Machine-learning estimates, not calculations

tetragonal NbRu(101) deposited on tetragonal HfSiO₄(110) / estimated r2SCAN+rVV10 (remark: this method failed a lab check: work of separation) / work of separation 1.9 J/m²
Fm-3m TiN(100) on F-43m CdS(110) / estimated r2SCAN+rVV10 (remark: this method failed a lab check: work of separation) / work of separation 0.7 J/m²
cubic Rb₂S(111) deposited on rhombohedral MoS₂(0001) / estimated r2SCAN+rVV10 / work of separation 0.26 J/m²
rhombohedral LiPb(011̄2) deposited on hexagonal MoP(0001) / estimated r2SCAN+rVV10 / work of separation 2.54 J/m²
R-3m CaCN2(01-12) on Pm-3m CsBr(110) / estimated r2SCAN+rVV10 / work of separation 0.31 J/m²
hexagonal MoP(0001) deposited on tetragonal Pa(110) / estimated r2SCAN+rVV10 / work of separation 5.03 J/m²
rhombohedral RbLuS₂(101̄4) deposited on tetragonal CuInTe₂(110) / estimated r2SCAN+rVV10 / work of separation 0.43 J/m²
trigonal SiTe₂(011̄1) deposited on cubic MgS(100) / estimated r2SCAN+rVV10 (remark: this method failed a lab check: work of separation) / work of separation 0.33 J/m²
cubic NbN(100) deposited on hexagonal MnBi(101̄0) / estimated r2SCAN+rVV10 / work of separation 0.83 J/m²
monoclinic Cu₆Sn₅(110) deposited on hexagonal Hf(0001) / estimated r2SCAN+rVV10 / work of separation 3.23 J/m²
hexagonal YCu₅(0001) deposited on monoclinic MoO₂(100) / estimated r2SCAN+rVV10 / work of separation 2.15 J/m²
cubic Mo₃Si(100) deposited on hexagonal Nb₃S₄(101̄0) / estimated r2SCAN+rVV10 / work of separation 2.43 J/m²
tetragonal Ba₃In₂O₆(001) deposited on rhombohedral NdAlO₃(112̄0) / estimated r2SCAN+rVV10 / work of separation 0.97 J/m²
cubic LuPd(100) deposited on cubic V₃Sb(100) / estimated r2SCAN+rVV10 / work of separation 3.51 J/m²
trigonal Ta₂N(0001) deposited on trigonal TiSe₂(0001) / estimated r2SCAN+rVV10 / work of separation 2.42 J/m²
cubic Ba₃SnO(110) deposited on cubic Au(111) / estimated r2SCAN+rVV10 / work of separation 1.31 J/m²
P21/c Pt5Se4(001) on P41212 Ti5Si4(101) / estimated r2SCAN+rVV10 / work of separation 2.55 J/m²
cubic LaN(100) deposited on rhombohedral Bi₂Te₂Se(0001) / estimated r2SCAN+rVV10 / work of separation 0.61 J/m²
hexagonal Ho(0001) deposited on cubic ScRh₃(111) / estimated r2SCAN+rVV10 / work of separation 3.89 J/m²
monoclinic Ni₃Sn₄(001) deposited on cubic Mg₃NF₃(100) / estimated r2SCAN+rVV10 (remark: this method failed a lab check: work of separation) / work of separation 1 J/m²
HfO₂(110) (Pca2₁) deposited on rhombohedral RbHoO₂(101̄4) / estimated r2SCAN+rVV10 / work of separation 1.78 J/m²
Cu₃Au(111)/NbB(010) interface / estimated r2SCAN+rVV10 (remark: this method has passed no lab check, and failed one on pairs that react) / work of separation 3.55 J/m²
trigonal Te(101̄0) deposited on tetragonal MgSb₂O₆(100) / estimated r2SCAN+rVV10 / work of separation 0.41 J/m²
Ce(001)/Ta₂O₅(111) interface / estimated r2SCAN+rVV10 (remark: this method failed a lab check: a work of adhesion's change between two substrates) / work of separation 2.17 J/m²
cubic TbZn(111) deposited on cubic SrMg(110) / estimated r2SCAN+rVV10 / work of separation 1.53 J/m²
cubic Ta(100) deposited on hexagonal LaSeF(101̄0) / estimated r2SCAN+rVV10 (remark: this method failed a lab check: work of separation) / work of separation 0.87 J/m²
P21/c MoO2(010) on Fm-3m Ag(100) / estimated r2SCAN+rVV10 / work of separation 0.87 J/m²
hexagonal V₂AlC(101̄0) deposited on cubic LaNi₂(110) / estimated r2SCAN+rVV10 / work of separation 2.62 J/m²
cubic Mo₃Si(110) deposited on cubic InAs(110) / estimated r2SCAN+rVV10 (remark: this method failed a lab check: work of separation) / work of separation 3.05 J/m²
hexagonal Nb₃Se₄(101̄0) deposited on cubic KTaO₃(110) / estimated r2SCAN+rVV10 (remark: this method failed a lab check: work of separation) / work of separation 1.39 J/m²
CoAl(110)/polar orthorhombic hafnia-structured ZrO₂(210) interface / estimated r2SCAN+rVV10 (remark: this method failed a lab check: a work of adhesion's change between two substrates) / work of separation 1.32 J/m²
cubic CsHgF₃(110) deposited on monoclinic Ga₂Se₃(010) / estimated r2SCAN+rVV10 / work of separation 0.81 J/m²